Surrogate-model predictions for known or invented materials (not first-principles results).

Calculations on amorphous aluminum-hydrogen (93 at.% Al and 7 at.% H, mass density 2.226 g cm⁻³) with ML-r²SCAN+rVV10 (remark: a learned potential made the glass) yield a Young's modulus of 92 GPa.